Surrogate-model predictions

We ran surrogate r²SCAN+rVV10 on Pbcn W2C(111) on Im-3m Li(110) and found that its work of interfacial separation is 2.68 J m⁻². When YCu<sub>5</sub>(0001) on top of LiPb(01-12) is calculated with surrogate r²SCAN+rVV10, the work of interfacial separation is 1.82 J m⁻². We ran surrogate r²SCAN+rVV10 on Sc<sub>5</sub>Ge<sub>3</sub>(0001) on top of AlP(111)A (remark: this method failed a lab check: work of separation) and found that its work of interfacial separation is 2.37 J m⁻². When Ir(111) on top of La<sub>2</sub>O<sub>2</sub>S(0001) is calculated with surrogate r²SCAN+rVV10 (remark: this method failed a lab check: work of separation), the work of interfacial separation is 1.4 J m⁻². We ran surrogate r²SCAN+rVV10 on PrSF(001) on top of MoSe<sub>2</sub>(0001) and found that its work of interfacial separation is 0.32 J m⁻². We ran surrogate r²SCAN+rVV10 on Cr<sub>3</sub>Si(100) on top of BiF<sub>3</sub>(010) (remark: this method failed a lab check: work of separation) and found that its work of interfacial separation is 1.27 J m⁻². When TiRe(100) on top of Lu(0001) is calculated with surrogate r²SCAN+rVV10, the work of interfacial separation is 4.73 J m⁻². When Pm-3n V3Ge(110) on P63/mmc Ta2GaC(0001) is calculated with surrogate r²SCAN+rVV10, the work of interfacial separation is 5.02 J m⁻².